compound & space group & theory & result \\
\hline
K3SbO & Cm & ML-r2SCAN+rVV10, averaged at 300 K & ⟨m_h*⟩ 2.49 m_0 \\
monoclinic Ti2NiF6 & C2/m, #12 & ML-r2SCAN+U+rVV10 & m_h* 8.6 m_0 \\
trigonal Lu2CI2 & P-3m1, #164 & ML-r2SCAN+rVV10 & m_h* 0.74 m_0 \\
monoclinic Mg5SnSe6 & C2/m, #12 & ML-r2SCAN+rVV10 & m_h* 0.69 m_0 \\